| Formula | Theory | Remark | Result |
|---|---|---|---|
| CdSe/InSb on InSb(110) | ML-HSE06 + SOC | this method failed a lab check | ΔE_v (CdSe relative to InSb) -1.16 eV |
| InAs–AlAs1−xSbx (x = 0.875) heterointerface on InAs(110) | ML-HSE06 + SOC | this method failed a lab check | ΔE_v (InAs relative to AlAs0.125Sb0.875) -0.17 eV |
| GaAs0.75P0.25/Zn0.6875Cd0.3125S on AlAs0.3125P0.6875(001) | ML-HSE06 + SOC | this method failed a lab check | ΔE_v (GaAs0.75P0.25 relative to Zn0.6875Cd0.3125S) 1.46 eV |
| InxGa1−xAs (x = 0.0625)–InxGa1−xP (x = 0.375) heterointerface on GaAs(001) | ML-HSE06 + SOC | this method failed a lab check | ΔE_v (In0.0625Ga0.9375As relative to In0.375Ga0.625P) 0.46 eV |
| Al0.1875Ga0.8125As0.4375P0.5625/AlP on In0.5Al0.5P(001) | ML-HSE06 + SOC | this method failed a lab check | ΔE_v (Al0.1875Ga0.8125As0.4375P0.5625 relative to AlP) 0.63 eV |
| In0.8125Ga0.1875As0.875Sb0.125/In0.5Al0.5As0.5Sb0.5 on In0.25Al0.75Sb(001) | ML-HSE06 + SOC | this method failed a lab check | ΔE_v (In0.8125Ga0.1875As0.875Sb0.125 relative to In0.5Al0.5As0.5Sb0.5) 0.08 eV |
| In0.1875Al0.125Ga0.6875As0.5P0.5–In0.4375Ga0.5625As0.4375P0.5625 heterointerface on GaAs(001) | ML-HSE06 + SOC | this method failed a lab check | ΔE_v (In0.1875Al0.125Ga0.6875As0.5P0.5 relative to In0.4375Ga0.5625As0.4375P0.5625) -0.09 eV |
| InxGa1−xAs (x = 0.8125)–Cd0.1875Mg0.8125Se0.75Te0.25 heterointerface on GaAs(001) | ML-HSE06 + SOC | this method failed a lab check | ΔE_v (In0.8125Ga0.1875As relative to Cd0.1875Mg0.8125Se0.75Te0.25) 1.03 eV |
| Hg0.125Mg0.875Te/Cd0.3125Mg0.6875S0.1875Te0.8125 on CdTe(001) | ML-HSE06 + SOC | this method failed a lab check | ΔE_v (Hg0.125Mg0.875Te relative to Cd0.3125Mg0.6875S0.1875Te0.8125) -0.06 eV |
| GaAs1−xSbx (x = 0.625)–InxAl1−xAs (x = 0.375) heterointerface on In0.625Al0.375P(001) | ML-HSE06 + SOC | this method failed a lab check | ΔE_v (GaAs0.375Sb0.625 relative to In0.375Al0.625As) 0.98 eV |
| GaP1−xSbx (x = 0.8125)–InxGa1−xAs (x = 0.1875) heterointerface on In0.3125Ga0.6875Sb(001) | ML-HSE06 + SOC | this method failed a lab check | ΔE_v (GaP0.1875Sb0.8125 relative to In0.1875Ga0.8125As) 0.18 eV |
| AlAs1−xPx (x = 0.8125)–In0.1875Al0.8125As0.0625P0.9375 heterointerface on AlAs0.1875P0.8125(001) | ML-HSE06 + SOC | this method failed a lab check | ΔE_v (AlAs0.1875P0.8125 relative to In0.1875Al0.8125As0.0625P0.9375) -0.08 eV |